Ta₃N₅(023) [Cmcm] covered by GaN(101̄0) [P6₃mc] / ML-r2SCAN+rVV10 (remark: this method failed a lab check) / work of separation 1.90 J/m²
Sb [No. 166], strontium dissolved at low concentration / ML-r2SCAN+rVV10 / solution energy relative to the elemental solute -1.16 eV